{"formula": "Pt8SbY2", "sg": "No. 38", "xc": "ML-DFT-r2SCAN", "resistivity at 300 K [μΩ cm]": 41.7}
{"formula": "Ba2LaO6Ru", "sg": "No. 14", "xc": "ML-DFT-r2SCAN", "remark": "without LO-TO splitting", "top optical phonon [cm⁻¹]": 733}
{"formula": "NbPZr", "sg": "No. 189", "case": "(Nb_Zr + Zr_Nb) defect complex, charge: 0", "xc": "ML-DFT-r2SCAN", "energy to exchange two nearby atoms [eV]": 1.30}
{"formula": "Cd0.5Zn0.5Se/Ga0.875In0.125As heterostructure, coherently strained to (001)-oriented GaAs", "xc": "ML-HSE06 + SOC", "remark": "this method failed a lab check", "hole barrier from the first layer into the second [eV]": -0.78}
{"formula": "single-layer BiOI/NbN(100) interface", "xc": "ML-r2SCAN+rVV10", "unrelaxed work of separation [J/m²]": 0.69}
{"formula": "cubic PtAl(100) deposited on cubic GeTe(111)", "xc": "ML-r2SCAN+rVV10 with HSE06 band edges", "remark": "this method failed a lab check", "electron barrier [eV]": 0.37}
{"formula": "Ag2O7Se2", "sg": "No. 147", "xc": "ML-DFT-r2SCAN", "hole mass [m_e]": 4.7}
{"formula": "Sr2PuZrF12", "sg": "P-31m", "xc": "ML-DFT-HSE06", "electronic permittivity": 2.27}